# Values estimated by a neural network for materials that may not exist

Sr2SiO2Se2 [C2/m] by ML-r²SCAN => predicted minimum direct energy gap 3.5 eV
AgGdO2 [P6_3/mmc] by ML-r2SCAN shifted to the HSE06 gap => photon energy hν at the 10 per micron onset of direct absorption 4.5 eV